# Output of a DFT surrogate for known or invented materials

When amorphous Ti0.5Ba0.5O0.91N0.39 on GaN is calculated with ML-r²SCAN with hybrid band edges (remark: a learned potential made the glass; this method failed a lab check), the electron barrier is 1.22 eV.
When WIr on c-BN(001) is calculated with ML-r2SCAN meta-GGA, the interface energy is 4.41 J/m².
When In3SbS4 (P4/mmm) is calculated with ML-r²SCAN+rVV10, the plasma frequency is 3.03 eV.
We ran ML-r²SCAN+rVV10 on V<sub>3</sub>Cu<sub>12</sub>H<sub>26</sub>C<sub>12</sub>N<sub>3</sub>O<sub>2</sub> (P-1, No. 2) and found that its predicted band gap is 1.01 eV.
When the InP<sub>0.3125</sub>As<sub>0.6875</sub>/AlSb<sub>0.6875</sub>As<sub>0.3125</sub> heterojunction on GaSb(001) is calculated with ML-HSE06+SOC (remark: this method failed a lab check), the hole barrier from the first layer into the second is -0.16 eV.
We ran ML-HSE06 hybrid DFT on La<sub>2</sub>ZrNbO<sub>7</sub>F (P-1, No. 2) and found that its electronic permittivity is 3.91.
We ran ML-r2SCAN meta-GGA on non-crystalline Fe-Co-B (13 at.% Co and 8 at.% B, balance Fe) (remark: a learned potential made the glass; the modulus is about 15% above a fully relaxed glass's) and found that its Young's modulus is 154 GPa.
When La(001) on BaO-ended BaTiO3(001) (cubic perovskite structure) is calculated with ML-r²SCAN+rVV10 with HSE06 band edges, the electron barrier is -0.01 eV.
We ran ML-r2SCAN meta-GGA on In<sub>2</sub>SnAu<sub>13</sub> (P1, No. 1) and found that its bulk modulus is 118 GPa.
When Ce (111) on top of Ta<sub>2</sub>C (01−12) (anti-CdI2 structure) is calculated with ML-r²SCAN+rVV10 (remark: this method failed a lab check), the work of separation is 3.35 J/m².
We ran ML-r2SCAN meta-GGA on BaN6F (P63/mmc) and found that its formation energy is -0.63 eV per atom.
When TlIn<sub>3</sub>Se<sub>5</sub> (P2<sub>1</sub>/m, No. 11) is calculated with ML-HSE06 hybrid DFT, the predicted band gap is 1.69 eV.